ML estimates for possibly hypothetical materials (not first-principles results):

We ran ML-HSE06 with spin–orbit coupling on a Ge₀.₈₇₅Si₀.₁₂₅/Ge₀.₅Si₀.₅ heterostructure, (110) orientation, at the in-plane lattice constant of Ge and found that its predicted band gap of Si₀.₁₂₅Ge₀.₈₇₅ is 0.80 eV.
We ran ML-HSE06 with spin–orbit coupling on an In₀.₃₁₂₅Al₀.₆₈₇₅As₀.₅₆₂₅Sb₀.₄₃₇₅/In₀.₄₃₇₅Ga₀.₅₆₂₅As₀.₇₅Sb₀.₂₅ heterostructure, (001) orientation, at the in-plane lattice constant of InP and found that its predicted band gap of In₀.₃₁₂₅Al₀.₆₈₇₅As₀.₅₆₂₅Sb₀.₄₃₇₅ is 1.42 eV.
When Ge/In0.3125Al0.6875P on GaAs(001) is calculated with ML-HSE06 with spin–orbit coupling, the predicted band gap of Ge is 0.73 eV.
We ran ML-HSE06 with spin–orbit coupling on In0.125Al0.875Sb/InP on InAs0.25Sb0.75(001) and found that its predicted band gap of In₀.₁₂₅Al₀.₈₇₅Sb is 1.07 eV.
We ran ML-HSE06 with spin–orbit coupling on ZnS0.6875Te0.3125/Si0.96875Sn0.03125 on Ge(110) and found that its predicted band gap of ZnS₀.₆₈₇₅Te₀.₃₁₂₅ is 1.87 eV.
We ran ML-HSE06 with spin–orbit coupling on an Al₀.₄₃₇₅Ga₀.₅₆₂₅As/GaSb heterostructure, (001) orientation, at the in-plane lattice constant of InP and found that its predicted band gap of Ga₀.₅₆₂₅Al₀.₄₃₇₅As is 1.28 eV.
We ran ML-HSE06 with spin–orbit coupling on a GaSb/Hg₀.₁₈₇₅Mg₀.₈₁₂₅Se₀.₆₈₇₅Te₀.₃₁₂₅ heterostructure, (001) orientation, at the in-plane lattice constant of InP and found that its predicted band gap of GaSb is 0.67 eV.
When In0.375Ga0.625P/In0.5625Al0.4375P on Hg0.25Cd0.75Se(110) is calculated with ML-HSE06 with spin–orbit coupling, the predicted band gap of In₀.₃₇₅Ga₀.₆₂₅P is 0.438 eV.
When a Ga₀.₈₇₅Al₀.₁₂₅As/Al₀.₃₇₅Ga₀.₆₂₅As₀.₈₇₅Sb₀.₁₂₅ heterostructure, (001) orientation, at the in-plane lattice constant of GaAs is calculated with ML-HSE06 with spin–orbit coupling, the predicted band gap of Al₀.₁₂₅Ga₀.₈₇₅As is 1.44 eV.
We ran ML-HSE06 with spin–orbit coupling on a GaAs/Cd₀.₄₃₇₅Zn₀.₅₆₂₅Se heterostructure, (001) orientation, at the in-plane lattice constant of InP and found that its predicted band gap of GaAs is 0.71 eV.
When an Al₀.₂₅In₀.₇₅As/Al₀.₅Ga₀.₅As₀.₃₁₂₅Sb₀.₆₈₇₅ heterostructure, (110) orientation, at the in-plane lattice constant of InP is calculated with ML-HSE06 with spin–orbit coupling, the predicted band gap of In₀.₇₅Al₀.₂₅As is 0.91 eV.
We ran ML-HSE06 with spin–orbit coupling on a Ga₀.₈₇₅In₀.₁₂₅As/GaP₀.₂₅As₀.₇₅ heterostructure, (001) orientation, at the in-plane lattice constant of Si₀.₅Ge₀.₅ and found that its predicted band gap of In₀.₁₂₅Ga₀.₈₇₅As is 1.06 eV.
When an Al₀.₀₆₂₅Ga₀.₉₃₇₅As₀.₅₆₂₅Sb₀.₄₃₇₅/Ga₀.₈₇₅Al₀.₁₂₅As heterostructure, (001) orientation, at the in-plane lattice constant of GaAs is calculated with ML-HSE06 with spin–orbit coupling, the predicted band gap of Al₀.₀₆₂₅Ga₀.₉₃₇₅As₀.₅₆₂₅Sb₀.₄₃₇₅ is 0.92 eV.
We ran ML-HSE06 with spin–orbit coupling on a Cd₀.₂₅Mg₀.₇₅S₀.₈₇₅Se₀.₁₂₅/Al₀.₇₅In₀.₂₅As heterostructure, (001) orientation, at the in-plane lattice constant of AlAs and found that its predicted band gap of Cd₀.₂₅Mg₀.₇₅S₀.₈₇₅Se₀.₁₂₅ is 3.44 eV.
When a Ge₀.₉₃₇₅Si₀.₀₆₂₅/Ge heterostructure, (110) orientation, at the in-plane lattice constant of Si is calculated with ML-HSE06 with spin–orbit coupling, the predicted band gap of Si₀.₀₆₂₅Ge₀.₉₃₇₅ is 0.355 eV.
When an In₀.₈₇₅Al₀.₁₂₅As₀.₁₂₅P₀.₈₇₅/In₀.₄₃₇₅Al₀.₅₆₂₅As₀.₈₁₂₅P₀.₁₈₇₅ heterostructure, (001) orientation, at the in-plane lattice constant of InP is calculated with ML-HSE06 with spin–orbit coupling, the predicted band gap of In₀.₈₇₅Al₀.₁₂₅As₀.₁₂₅P₀.₈₇₅ is 1.48 eV.